Estimates, from a fitted model

# ML-estimated melting point [K]; ML-estimated thermal conductivity [W/(m K)]; ML-estimated modulus of compression [GPa]; ML-estimated Debye temperature Θ_D [K]
silver rhenium selenide (Ag$_{2}$Re$_{3}$Se$_{6}$), 1200 0.8 56 163
indium lead sulfide (In$_{4}$PbS$_{3}$), 930 5.5 45 179
CuI2, 650 1.5 18 134
SbF$_{5}$, 370 2.6 14 234
Cu$_{1.78}$Ag$_{0.22}$HgSnSe$_{4}$, 970 1.3 59 199
sodium cadmium tin selenide (Na$_{2}$CdSnSe$_{4}$), 1000 0.9 25 175
S$_{2}$TlEu, 1400 1.3 46 186
rubidium arsenide (RbAs$_{2}$), 940 0.9 17 159